Machine-learning estimates, not calculations

P6/mmm BaAg5(0001) on Pm-3m LaPb3(100) by ML-estimated r2SCAN+rVV10 => work of separation (WoS) 1.42 J m⁻²
cubic VN(100) grown on monoclinic Co<sub>2</sub>Al<sub>9</sub>(001) by ML-estimated r2SCAN+rVV10 => work of separation (WoS) 2.14 J m⁻²